Surrogate-model predictions

crystal	case	method	remark	result
4H-SiC	Ru interstitial, q = +1	surrogate r2SCAN	-	long-range migration barrier 2.32 eV
ferroelectric orthorhombic HfO2	one Se atom in place of a host O atom and Ca on the Hf sublattice side by side	estimated HSE06	shallow levels aren't counted	location of ε(-2/-3) above the valence band edge 6.02 eV